## Sn8PdZn15O32 (C2/m, No. 12), Zn_Sn + Sn_Zn antisite pair, charge: 0
ML-DFT-r2SCAN results
energy to exchange two nearby atoms: 0.17 eV

## RhBiSbO6 (P-31c, No. 163), Rh_Bi + Bi_Rh antisite pair, charge: 0
ML-DFT-r2SCAN results
energy to exchange two nearby atoms: 2.36 eV

## Ni2CoS6 (Pbca), Ni and S on each other's sites, charge: 0
ML-DFT-r2SCAN results
energy to exchange two nearby atoms: 3.53 eV

## Al20Cr2Ba (Fd-3m, No. 227), Al_Cr + Cr_Al antisite pair, charge: 0
ML-DFT-r2SCAN results
energy to exchange two nearby atoms: 1.43 eV

## Ba3ZnTa2O9 (barium zinc tantalate) (P6_3/mmc, No. 194), Ta_Zn + Zn_Ta antisite pair, charge: 0
ML-DFT-r2SCAN results
energy to exchange two nearby atoms: 1.19 eV

## Nb6NiAl (Pm-3), Ni and Al on each other's sites, charge: 0
ML-DFT-r2SCAN results
energy to exchange two nearby atoms: 0.35 eV

## CaSc2O4 (calcium scandate) (P2_1/c, No. 14), Ca_Sc + Sc_Ca antisite pair, charge: 0
ML-DFT-r2SCAN results
energy to exchange two nearby atoms: 1.38 eV

## CuNi6Pt10W (C2/m), W and Ni on each other's sites, charge: 0
ML-DFT-r2SCAN results
energy to exchange two nearby atoms: 0.55 eV

## Zn2Pd2La3Sb4 (Immm, No. 71), Sb_Pd + Pd_Sb antisite pair, charge: 0
ML-DFT-r2SCAN results
energy to exchange two nearby atoms: 1.68 eV

## MgIr3Si7 (R-3c), Ir and Si on each other's sites, charge: 0
ML-DFT-r2SCAN results
energy to exchange two nearby atoms: 2.31 eV

## ZnAuSr3 (Pmmn, No. 59), Au_Zn + Zn_Au antisite pair, charge: 0
ML-DFT-r2SCAN results
energy to exchange two nearby atoms: 0.16 eV

## ZnCu2GeSeS3 (Cm, No. 8), Zn_Cu + Cu_Zn antisite pair, charge: 0
ML-DFT-r2SCAN results
energy to exchange two nearby atoms: 0.27 eV

## PbLa8Ge5 (I-4, No. 82), La_Pb + Pb_La antisite pair, charge: 0
ML-DFT-r2SCAN results
energy to exchange two nearby atoms: 2.62 eV

## MgNi4Si2 (I4/mcm), Ni and Si on each other's sites, charge: 0
ML-DFT-r2SCAN results
energy to exchange two nearby atoms: 1.74 eV

## Sb2GeSe2 (C2/m, No. 12), Ge_Sb + Sb_Ge antisite pair, charge: 0
ML-r²SCAN+rVV10 results
energy to exchange two nearby atoms: 0.43 eV

## GdMg2 (Fd-3m), Gd and Mg on each other's sites, charge: 0
ML-DFT-r2SCAN results
energy to exchange two nearby atoms: 0.99 eV

## Gd2AsO2 (I4/mmm, No. 139), As_Gd + Gd_As antisite pair, charge: 0
ML-DFT-r2SCAN results
energy to exchange two nearby atoms: 7.56 eV

## PtYGe (Pmmn, No. 59), Ge_Pt + Pt_Ge antisite pair, charge: 0
ML-DFT-r2SCAN results
energy to exchange two nearby atoms: 1.59 eV

## AsSbS3 (Pnma), As and Sb on each other's sites, charge: 0
ML-r²SCAN+rVV10 results
energy to exchange two nearby atoms: 0.12 eV

## SiBPN4 (R3, No. 146), Si_B + B_Si antisite pair, charge: 0
ML-DFT-r2SCAN results
energy to exchange two nearby atoms: 1.63 eV

## SrC (strontium monocarbide) (C2/m, No. 12), C_Sr + Sr_C antisite pair, charge: 0
ML-DFT-r2SCAN results
energy to exchange two nearby atoms: 5.93 eV

## FRh3 (Pm-3m, No. 221), Rh_F + F_Rh antisite pair, charge: 0
ML-r²SCAN+rVV10 results
energy to exchange two nearby atoms: 1.20 eV

## InSb (indium(III) antimonide) (Fm-3m, No. 225), Sb_In + In_Sb antisite pair, charge: 0
ML-r²SCAN+rVV10 results
energy to exchange two nearby atoms: 0.71 eV

## Dy4Mg8Hg3Te9Se8 (C2/m), Hg and Mg on each other's sites, charge: 0
ML-r²SCAN+rVV10 results
energy to exchange two nearby atoms: 0.00 eV

## Sc2Ge2O7 (scandium pyrogermanate) (P2_1/c, No. 14), Ge_Sc + Sc_Ge antisite pair, charge: 0
ML-DFT-r2SCAN results
energy to exchange two nearby atoms: 2.39 eV

## BeCd5O6 (C2/m), Cd and Be on each other's sites, charge: 0
ML-DFT-r2SCAN results
energy to exchange two nearby atoms: 0.14 eV

## Ga3Nb2La3O14 (Pbcn, No. 60), Nb_La + La_Nb antisite pair, charge: 0
ML-DFT-r2SCAN results
energy to exchange two nearby atoms: 3.30 eV

## Ag3Rh2Ba8 (C2/m, No. 12), Ag_Rh + Rh_Ag antisite pair, charge: 0
ML-DFT-r2SCAN results
energy to exchange two nearby atoms: -0.08 eV

## SnNi4Hf (F-43m, No. 216), Ni_Sn + Sn_Ni antisite pair, charge: 0
ML-DFT-r2SCAN results
energy to exchange two nearby atoms: 0.90 eV

## In3Bi2TlS9 (P2_1/m, No. 11), In_Bi + Bi_In antisite pair, charge: 0
ML-r²SCAN+rVV10 results
energy to exchange two nearby atoms: 0.97 eV

## Ag3PS4 (silver tetrathiophosphate) (Pmn2_1, No. 31), P_S + S_P antisite pair, charge: 0
ML-DFT-r2SCAN results
energy to exchange two nearby atoms: 3.75 eV

## Al3Pd12Sb (Fmm2, No. 42), Pd_Al + Al_Pd antisite pair, charge: 0
ML-DFT-r2SCAN results
energy to exchange two nearby atoms: 1.12 eV